Surrogate-model predictions

| compound | functional | remark | work of separation [J/m²] |
|---|---|---|---|
| Co₂MnGe (110) grown on AlInP₂ (100) [zincblende (110)] | ML-r²SCAN+rVV10 | this method failed a lab check: work of separation | 2.52 |
| AlAs (100) grown on Cu₃VSe₄ (100) | ML-r²SCAN+rVV10 | - | 1.19 |
| Zr (0001) coating on KBr (110) (rock salt type) | ML-r²SCAN+rVV10 | this method failed a lab check: a work of adhesion's change between two substrates | 0.73 |
| Imm2 Cu2SnTe3(010) on Pm-3n V3Sn(110) | ML-r²SCAN+rVV10 | - | 3.37 |
| Fm-3m ThGe(100) on R-3m NaTlO2(10-14) | ML-r²SCAN+rVV10 | this method failed a lab check: work of separation | 2.25 |
| Fe (110) grown on Au (100) | ML-r²SCAN+rVV10 | - | 3.61 |
| Pt₃Si (101̄) grown on RuB₂ (110) | ML-r²SCAN+rVV10 | - | 3.5 |
| Sc₃InN (111) grown on LaPt₂ (111) | ML-r²SCAN+rVV10 | - | 2.89 |
| ZrRh₃ (110) grown on Ba₃As₂O₈ (011̄2) | ML-r²SCAN+rVV10 | this method failed a lab check: work of separation | 1.58 |
| CoGa₃ (111) grown on Ti₂GaN (0001) | ML-r²SCAN+rVV10 | - | 4.01 |
| Pm-3m PrB6(111) on I4/mmm In(101) | ML-r²SCAN+rVV10 | - | 1.06 |
| Hf₃AlN (010) grown on MoGe₂ (100) | ML-r²SCAN+rVV10 | - | 4.43 |